Surrogate-model predictions

When the 1NN complex of one Ga atom in place of a host Al atom with substitutional Ba on the Al site in wurtzite AlN in P63mc is calculated with ML-predicted HSE06, the binding energy (positive if they attract) (Fermi level at the valence band's top) is 0.12 eV.
We ran estimated HSE06 on the nearest-neighbour pair of the Cr_i defect and the C-on-O substitution in β-Ga2O3 in C2/m and found that its binding energy (positive if they attract) (C_O(0) + Cr_i(+2) → C_O–Cr_i(+2)) is 0.9 eV.
When the F-on-O substitution paired with a single K interstitial at nearest-neighbour distance in MgO in Fm-3m is calculated with ML-estimated HSE06, the binding energy of the +2 complex is -0.42 eV.
We ran ML-HSE06 on Se in place of one O atom next to Ti replacing a Zr atom in m-ZrO2 and found that its binding energy for Se_O(+2) + Ti_Zr(0) → Se_O–Ti_Zr(+2) is 0.79 eV.
When the first-neighbour pair formed by C on the S sublattice and one Zr atom in place of a host W atom in bulk 2H-WS2 is calculated with ML-predicted HSE06, the binding energy (positive if they attract) (C_S(0) + Zr_W(0) → C_S–Zr_W(0)) is 0.53 eV.
When the Cl_O-Li_i complex in corundum (Al2O3) is calculated with estimated HSE06, the binding energy of the pair in charge state 0 is 1.34 eV.
We ran ML-estimated HSE06 on Fe on Hf's site next to La on Hf's site in monoclinic HfO2 in P21/c and found that its binding energy evaluated at the host's own trapped hole's level is 0.38 eV.
When the C_Ge-O_i complex in zinc-blende SiGe (an ordered alloy) is calculated with ML-predicted HSE06, the stabilization energy of the pair in C_Ge(0) + O_i(0) → C_Ge–O_i(0) is 0.65 eV.
When C at an As site paired with a F atom at an interstitial site in zinc-blende AlAs is calculated with surrogate HSE06, the equilibrium binding energy at the conduction band's bottom is -0.38 eV.
When a complex of the Y_Ga substitutional defect and a single Al atom replacing Ga at nearest-neighbour separation in wurtzite GaN in P63mc is calculated with estimated HSE06, the binding energy at E_F = mid-gap is 0.03 eV.
When In on B's site next to interstitial O in h-BN in P63/mmc is calculated with estimated HSE06, the binding energy of the -1 complex is 1.58 eV.
We ran surrogate HSE06 on P on Sn's site next to Si on Sn's site in litharge-type SnO and found that its fixed-charge binding energy (q = -1) is 0.18 eV.